Surrogate-model predictions

TiN(001) on LaGaO3(100) (orthorhombic perovskite structure) was studied in surrogate r2SCAN+rVV10 (remark: this method failed a lab check: a work of adhesion's change between two substrates), where its W_sep equals 1.8 J m⁻².